Machine-learning estimates, not calculations

- R-3m Ti5Al2C3(0001) on F-43m InP(111)A: estimated r2SCAN+rVV10 (remark: this method failed a lab check: work of separation) interface separation energy 3.33 J m⁻²
- Pnnm FeP2(101) on P312 SrGeTeO6(11-20): estimated r2SCAN+rVV10 interface separation energy 2.01 J m⁻²